Estimates for ideal, clean interfaces

Task: estimate the estimated r2SCAN+rVV10 result for I-42d AgAlS2(101) on Fm-3m CaF2(110).
Answer: work of separation per unit area 0.73 J m⁻²